Approximate values from a learned model for possibly hypothetical materials (not first-principles results)

We ran ML-DFT (r2SCAN) on triclinic Cs₃Rb₃Gd₂Sb₄O₁₂ (P1) and found that its hole density-of-states effective mass is 2.30 m_0.
We ran ML-r2SCAN+rVV10 on ScBi2N3O12 (R-3) and found that its hole density-of-states effective mass is 9.8 m_0.
We ran ML-DFT (r2SCAN) on cubic Rb₄AgNp₃O₁₂ (Im-3m) and found that its hole density-of-states effective mass is 24.7 m_0.
We ran ML-r2SCAN+rVV10 on orthorhombic LiInThTe₃ (Cmcm) and found that its hole density-of-states effective mass is 1.44 m_0.
When CsCd4N3 (P4/mmm) is calculated with ML-DFT (r2SCAN), the hole density-of-states effective mass is 2.21 m_0.
We ran ML-DFT (r2SCAN) on Cd3ZnIrO6 (C2/c) and found that its hole density-of-states effective mass is 3.18 m_0.
When rhombohedral CoF₂H (R-3m) is calculated with ML-r2SCAN+U, the hole density-of-states effective mass is 18.4 m_0.
When orthorhombic Gd₇DyO₁₂ (I2₁2₁2₁) is calculated with ML-DFT (r2SCAN), the hole density-of-states effective mass is 6.6 m_0.
We ran ML-r2SCAN+rVV10 on orthorhombic CaIn₂Se₄ (Cmcm) and found that its hole density-of-states effective mass is 1.94 m_0.
When CaCuCdSiS4 (I-4) is calculated with ML-DFT (r2SCAN), the hole density-of-states effective mass is 3.69 m_0.
When orthorhombic Tl₂WCl₅O (Cmce) is calculated with ML-r2SCAN+U+rVV10, the hole density-of-states effective mass is 3.9 m_0.
We ran ML-r2SCAN+rVV10 on Cs3CePbI3Cl6 (P21) and found that its hole density-of-states effective mass is 1.83 m_0.
When C4H3N3O4Zn (Pca21) is calculated with ML-r2SCAN+rVV10, the hole density-of-states effective mass is 10.1 m_0.
We ran ML-DFT (r2SCAN) on monoclinic La₂AlFeWS₃O₆ (C2/c) and found that its hole density-of-states effective mass is 4.8 m_0.
We ran ML-r2SCAN+rVV10 on tetragonal Ra₃AlCd₆As₆P (P-4) and found that its hole density-of-states effective mass is 1.04 m_0.
When Rb2SnCdCl6 (Fm-3m) is calculated with ML-r2SCAN+rVV10, the hole density-of-states effective mass is 1.99 m_0.
When ZrSnTe4 (Cmc21) is calculated with ML-r2SCAN+rVV10, the hole density-of-states effective mass is 0.65 m_0.
We ran ML-DFT (r2SCAN) on rhombohedral LuAgO₂ (R-3m) and found that its hole density-of-states effective mass is 4.3 m_0.
We ran ML-r2SCAN+rVV10 on trigonal Ag₂SiI₆ (P-31m) and found that its hole density-of-states effective mass is 3.46 m_0.
When Rb3Ba2B6O12F (P63/m) is calculated with ML-DFT (r2SCAN), the hole density-of-states effective mass is 7.9 m_0.
We ran ML-DFT (r2SCAN) on orthorhombic SrMgO₂ (Pnma) and found that its hole density-of-states effective mass is 5.2 m_0.
When orthorhombic SrGe₂O₅ (Cmce) is calculated with ML-DFT (r2SCAN), the hole density-of-states effective mass is 5.8 m_0.
When LaUBr6 (C2/m) is calculated with ML-r2SCAN+U+rVV10, the hole density-of-states effective mass is 11.3 m_0.
We ran ML-DFT (r2SCAN) on orthorhombic KSbB₂S₆ (Pmn2₁) and found that its hole density-of-states effective mass is 4.8 m_0.